Ir impurity in Ni at T = 400 K by ML-DFT (r2SCAN) -> free energy of solute segregation to grain boundaries -0.2 eV
CuGaTeS [Cc] by ML-GW (G0W0@r2SCAN) -> predicted band-gap energy 1.3 eV
NiCuTiO4(001) surface [Imma, orthorhombic] by ML-DFT (r2SCAN) -> surface energy 1.1 J m⁻²
Al0.125Ga0.875As0.25P0.75/GaAs0.8125P0.1875 on GaAs(001) by ML-HSE06 with spin–orbit coupling (remark: this method failed a lab check) -> VBM of Al0.125Ga0.875As0.25P0.75 relative to GaAs0.8125P0.1875 -0.2 eV